interface of GaN with Zn0.75Mg0.25O, pseudomorphic on Al0.625Ga0.375N(0001) by ML-HSE06+SOC (remark: this method failed a lab check) => electron barrier from the first layer into the second -0.07 eV
interface of In0.0625Ga0.9375As0.625P0.375 with GaAs, pseudomorphic on In0.5Ga0.5P(001) by ML-HSE06+SOC (remark: this method failed a lab check) => electron barrier from the first layer into the second -0.12 eV
interface of Cd0.625Zn0.375Se with Ga0.6875In0.3125As, pseudomorphic on InP(001) by ML-HSE06+SOC (remark: this method failed a lab check) => electron barrier from the first layer into the second -0.14 eV
interface of ZnTe0.375S0.625 with In0.1875Al0.8125As0.9375Sb0.0625, pseudomorphic on In0.15Ga0.85As(001) by ML-HSE06+SOC (remark: this method failed a lab check) => electron barrier from the first layer into the second 0.11 eV
interface of In0.25Ga0.75As0.75Sb0.25 with Ga0.375In0.625As, pseudomorphic on In0.4375Ga0.5625As(001) by ML-HSE06+SOC (remark: this method failed a lab check) => electron barrier from the first layer into the second -0.26 eV
interface of Ge with In0.75Al0.25As0.0625P0.9375, pseudomorphic on GaAs(001) by ML-HSE06+SOC (remark: this method failed a lab check) => electron barrier from the first layer into the second 0.19 eV
GaP/MgS on ZnSe(001) by ML-HSE06+SOC (remark: this method failed a lab check) => electron barrier from the first layer into the second 0.48 eV
interface of AlSb0.0625As0.9375 with In0.5Al0.1875Ga0.3125As0.5Sb0.5, pseudomorphic on InP(001) by ML-HSE06+SOC (remark: this method failed a lab check) => electron barrier from the first layer into the second -0.13 eV
interface of Al0.9375Ga0.0625As0.8125P0.1875 with Ga0.1875In0.8125P, pseudomorphic on GaAs0.75P0.25(110) by ML-HSE06+SOC (remark: this method failed a lab check) => electron barrier from the first layer into the second -0.09 eV
MgS0.625Te0.375/Al0.875Ga0.125As0.9375Sb0.0625 on GaAs(001) by ML-HSE06+SOC (remark: this method failed a lab check) => electron barrier from the first layer into the second -0.14 eV
In0.5625Ga0.4375As/In0.0625Al0.9375As0.5Sb0.5 on InAs(001) by ML-HSE06+SOC (remark: this method failed a lab check) => electron barrier from the first layer into the second 1.03 eV
interface of Al0.75In0.25P with Ga0.4375Al0.5625As, pseudomorphic on Al0.75Ga0.25P(001) by ML-HSE06+SOC (remark: this method failed a lab check) => electron barrier from the first layer into the second 0.24 eV
interface of ZnTe with MgSe, pseudomorphic on Zn0.625Cd0.375Se(001) by ML-HSE06+SOC (remark: this method failed a lab check) => electron barrier from the first layer into the second -0.45 eV
interface of GaAs with In0.125Al0.5Ga0.375As, pseudomorphic on GaAs(001) by ML-HSE06+SOC (remark: this method failed a lab check) => electron barrier from the first layer into the second 0.30 eV
interface of In0.25Ga0.75As0.6875Sb0.3125 with Ga0.6875In0.3125Sb, pseudomorphic on InP(110) by ML-HSE06+SOC (remark: this method failed a lab check) => electron barrier from the first layer into the second 0.32 eV
interface of Ga0.375In0.625As with In0.1875Al0.75Ga0.0625As, pseudomorphic on Ge(110) by ML-HSE06+SOC (remark: this method failed a lab check) => electron barrier from the first layer into the second 0.54 eV
interface of Al0.875In0.125P with MgSe0.75S0.25, pseudomorphic on GaAs(110) by ML-HSE06+SOC (remark: this method failed a lab check) => electron barrier from the first layer into the second 0.33 eV
Sn/AlP on GaAs(001) by ML-HSE06+SOC (remark: this method failed a lab check) => electron barrier from the first layer into the second -0.38 eV
MgTe/InSb on CdSe0.625Te0.375(001) by ML-HSE06+SOC (remark: this method failed a lab check) => electron barrier from the first layer into the second -1.20 eV
interface of InSb0.0625As0.9375 with AlSb0.625As0.375, pseudomorphic on GaSb(001) by ML-HSE06+SOC (remark: this method failed a lab check) => electron barrier from the first layer into the second 1.15 eV
interface of GaSb0.625As0.375 with Al0.6875Ga0.3125As0.4375Sb0.5625, pseudomorphic on In0.375Al0.625As(001) by ML-HSE06+SOC (remark: this method failed a lab check) => electron barrier from the first layer into the second 0.31 eV
interface of Ge0.25Si0.75 with Sn0.03125Si0.96875, pseudomorphic on Ge(110) by ML-HSE06+SOC (remark: this method failed a lab check) => electron barrier from the first layer into the second -0.11 eV
interface of Ga0.4375In0.5625Sb with In0.5Al0.5As0.4375P0.5625, pseudomorphic on In0.375Al0.625Sb(001) by ML-HSE06+SOC (remark: this method failed a lab check) => electron barrier from the first layer into the second -0.03 eV
interface of Al0.9375In0.0625Sb with Ga0.6875In0.3125Sb, pseudomorphic on GaSb(001) by ML-HSE06+SOC (remark: this method failed a lab check) => electron barrier from the first layer into the second -0.57 eV
interface of Al0.625In0.375N with Ga0.3125Al0.6875N, pseudomorphic on In0.3125Ga0.6875N(0001) by ML-HSE06+SOC (remark: this method failed a lab check) => electron barrier from the first layer into the second 0.93 eV
interface of GaP0.125As0.875 with Zn0.25Cd0.3125Mg0.4375S0.75Se0.25, pseudomorphic on GaAs(001) by ML-HSE06+SOC (remark: this method failed a lab check) => electron barrier from the first layer into the second -0.07 eV
interface of Zn0.5Hg0.5Te with Ga0.375In0.625Sb, pseudomorphic on MgSe0.25Te0.75(110) by ML-HSE06+SOC (remark: this method failed a lab check) => electron barrier from the first layer into the second -0.02 eV
interface of In0.3125Ga0.6875As0.375Sb0.625 with In0.75Al0.25As0.0625Sb0.9375, pseudomorphic on In0.25Al0.75Sb(001) by ML-HSE06+SOC (remark: this method failed a lab check) => electron barrier from the first layer into the second 0.56 eV
interface of Ga0.875In0.125Sb with In0.8125Al0.1875As0.6875P0.3125, pseudomorphic on In0.25Al0.75Sb(001) by ML-HSE06+SOC (remark: this method failed a lab check) => electron barrier from the first layer into the second -0.35 eV
interface of GaSb0.625As0.375 with In0.3125Al0.6875As0.4375P0.5625, pseudomorphic on InP(001) by ML-HSE06+SOC (remark: this method failed a lab check) => electron barrier from the first layer into the second 0.06 eV
interface of GaSb with InP0.9375As0.0625, pseudomorphic on GaAs(110) by ML-HSE06+SOC (remark: this method failed a lab check) => electron barrier from the first layer into the second -0.06 eV
In0.625Al0.25Ga0.125As/Al0.25Ga0.75As0.0625Sb0.9375 on InP(001) by ML-HSE06+SOC (remark: this method failed a lab check) => electron barrier from the first layer into the second 0.74 eV